Estimates, from a fitted model

IIRC the ML-estimated CTE of NaNbS3 is around 20.9 10⁻⁶/K.